Q: What does ML-r2SCAN+rVV10 and HSE06 give for C8H8Cl2CoN4 (space group I4122)?
A: The size of hydrostatic d is 0.02 pC/N.

Task: estimate the ML-r2SCAN result for BaAlGeH (space group Ama2).
Answer: size of hydrostatic d 3.15 pC/N

Q: What does ML-r2SCAN give for orthorhombic Dy3O6Y (space group Cmc2_1)?
A: The size of hydrostatic d is 0.89 pC/N.

Task: estimate the ML-r2SCAN and HSE06 result for orthorhombic Gd5La3O12 (space group I2_12_12_1).
Answer: size of hydrostatic d 0.02 pC/N

Q: What does ML-r2SCAN+rVV10 and r2SCAN give for cubic N4P3Sb (space group P-43m)?
A: The size of hydrostatic d is 0.16 pC/N.

Q: What does ML-r2SCAN give for tetragonal GaLiS4Si (space group I-4)?
A: The size of hydrostatic d is 0.05 pC/N.

Q: What does ML-r2SCAN give for rhombohedral B4Li3NO6 (space group R3)?
A: The size of hydrostatic d is 0.45 pC/N.

Task: estimate the ML-r2SCAN result for monoclinic AgGaMgS3 (space group Cm).
Answer: size of hydrostatic d 0.57 pC/N